MnHg12As23 [P1] by ML-HSE06 -> predicted band gap 0.0 eV
Cu2MgSiSe4 [Pmn21], O on Se's site, in the growth that favours it most by ML-r²SCAN with HSE06 band edges (remark: further charges may be stable) -> formation energy with Fermi level in mid gap 1.7 eV
tetragonal VNi₉In₂ [P4/mmm, tetragonal], paired V-on-Ni and Ni-on-V antisites, charge: 0 by ML-r2SCAN -> energy to exchange two nearby atoms 0.7 eV
trigonal LiYS₂ [P3̄c1, trigonal] by ML-r²SCAN+rVV10 (remark: without LO-TO splitting) -> top optical phonon 343 cm⁻¹
orthorhombic ZrRhPt (001) surface [Imma, orthorhombic] by ML-r2SCAN -> work function 4.2 eV
MnCr2NiSn4 [I4/mmm] by ML-r²SCAN, quasi-harmonic to first order -> mean linear thermal expansion at 300 K by r2SCAN 17 10⁻⁶/K
MnSn4 [P3121] by ML-r2SCAN -> resistivity at 300 K 102 μΩ cm
P63/mmc Mg(10-11) on I4/mmm Sr4P2O(001) by ML-r²SCAN+rVV10 with HSE06 band edges (remark: this method failed a lab check) -> electron barrier 0.2 eV
Hf3GaON [P-421m] by ML-r2SCAN -> energy of formation -1.7 eV per atom
Be₃Nb in contact with ZrO₂ by ML-r2SCAN (remark: a learned potential made the glass; this method failed a lab check) -> effective work function 3.8 eV
BaTa6O16 [P21/m], (10-1) surface by an ML model of the study of adsorption in HSE06 (starting from r²SCAN's structures) -> adsorption energy of F by HSE06 1.4 eV
SnSe(010) [Cmcm] on an Ag₂ZnSiS₄(010) substrate by ML-r²SCAN+rVV10 (remark: this method failed a lab check) -> work of separation 0.4 J/m²